Estimated by a model fitted to DFT

hexagonal La2O3, nearest-neighbor pair of yttrium in place of one lanthanum atom and phosphorus on the oxygen site | ML-predicted HSE06 | defect-pair binding energy for P_O(+5) + Y_La(0) → P_O–Y_La(+5): 0.62 eV
Rh (space group Fm-3m), Rh-site Ag with an adjacent Rh vacancy, fcc | ML-predicted r2SCAN | migration barrier: 1.82 eV
zinc-blende ZnSe, As interstitial carrying total charge +3 | estimated HSE06 | long-range migration barrier: 1.09 eV
wurtzite ZnO, nearest-neighbor pair of Br substituting for O and an Al atom occupying a Zn site | ML-estimated HSE06 | neutral complex dissociation energy: -0.83 eV
zinc-blende GaSb, interstitial manganese beside strontium substituting for gallium | estimated HSE06 | charge-neutral pair binding energy: 0.92 eV
cuprite Cu₂O (space group Pn3̄m, no. 224), interstitial vanadium diffusion, neutral | estimated r²SCAN | migration barrier: 0.68 eV
rhombohedral perovskite LaAlO3, single N atom replacing O with substitutional B on the Al site as its nearest neighbour | surrogate HSE06 | equilibrium binding energy at the valence band's top: 1.6 eV
cubic diamond (C), complex of Ge on the C site and an extra, interstitial Cr atom | surrogate HSE06 | pair binding energy (Ge_C(0) + Cr_i(0) → Ge_C–Cr_i(0)): 0.86 eV
β-Si3N4 (space group P63/m), one Ga atom in place of a host Si atom next to C on the Si sublattice | ML-HSE06 | neutral-state association energy: 0.93 eV
zinc-blende GaAs, C_As-In_Ga complex | ML-predicted HSE06 | energy released by the reaction C_As(-1) + In_Ga(0) → C_As–In_Ga(-1): 0.07 eV
zinc-blende InP, Be_In-Ga_P complex | estimated HSE06 (remark: shallow levels aren't counted) | ε(0/-1) − E_V: 0.95 eV
4H-SiC, Zr(i) in the +1 charge state | ML-r2SCAN | migration barrier: 2.32 eV
β-Ga2O3 (space group C2/m), Si-on-O substitution directly beside the Be-on-Ga substitution | surrogate HSE06 | binding energy (positive if they attract) (Fermi level at mid-gap): 2.76 eV
θ-Al2O3 (space group C2/m), aluminum vacancy beside rhenium substituting for aluminum | ML-estimated HSE06 (remark: shallow levels aren't counted) | ε(+1/0) above the valence band maximum: 0.81 eV
2H-WS2 (space group P63/mmc), In atom occupying a W site next to Y substituting for W | ML-HSE06 (remark: shallow levels aren't counted) | transition level above valence band (-2/-3): 1.21 eV
wurtzite AlN, magnesium atom occupying an aluminum site paired with a tellurium atom occupying a nitrogen site | surrogate HSE06 (remark: shallow levels aren't counted) | +1/0 ionization level above the VBM: 1.45 eV